# Properties predicted by machine learning for known or invented materials

formula & space group & functional & result \\
\hline
MgCd$_{8}$Pb$_{3}$Se$_{2}$S$_{10}$ & I-42m & ML-r²SCAN & phonon cutoff frequency 329 cm^-1 \\
C$_{14}$H$_{11}$GdN$_{2}$O$_{11}$ & P-1 & ML-r2SCAN+rVV10 shifted to the HSE06 gap & refractive index n$_{c}$ at 589 nm 1.81 \\